These notes report only estimates from a machine-learned model of what the named methods would give, not calculations or measurements. Some random noise has been added.

The table lists the ML-r2SCAN segregation energy (dopant energy at the best interface site minus that inside the semiconductor) for In occupying one Si site at the interface of Rh3Se8 on Si(001) (remark: an idealized interface) as about -1.8 eV.
When the Bi-on-Si substitution at the junction of amorphous Ga2O3 and Si3Ge(001) (remark: an idealized interface; a learned potential made the glass) is treated with ML-r2SCAN, the minimum segregation energy (interface minus semiconductor interior, at the most favourable site) is -0.6 eV.
Entry for an interface between Ca5Ge3 and Ge(001) containing substitutional Al on the Ge site (remark: an idealized interface): ML-r2SCAN energy of segregation (dopant at the optimal interface site minus dopant in the semiconductor) = -0.7 eV.
This section concerns the Zn-on-Si substitution at the junction of HfMo2 and Si(110) (remark: an idealized interface), whose best-site segregation energy (interface minus semiconductor interior) in ML-r2SCAN is -2.4 eV.
